Machine-learning estimates for materials that may not exist.

Crystal	Space group	Theory	Remark	Highest Γ-point phonon frequency [1/cm]
Ge3Nb7	P63mc	ML-DFT (r2SCAN)	without LO-TO splitting	296